Estimates for ideal, clean interfaces

Formula; Functional; Remark; Work of separation [J/m²]
A15 Nb3Te (100) covered by hexagonal WN (0001); ML-estimated r2SCAN+rVV10; -; 4.5
rhombohedral LaAlO3 (01-12) covered by cubic RbI (100); ML-estimated r2SCAN+rVV10; -; 0.75
tetragonal Pb2ZrTiO6 (110) [perovskite (100)] covered by 3C-Ag (100); ML-estimated r2SCAN+rVV10; this method failed a lab check: work of separation; 1.07
hexagonal Hf2S (10-12) covered by CrB-type TaB (010); ML-estimated r2SCAN+rVV10; -; 4.91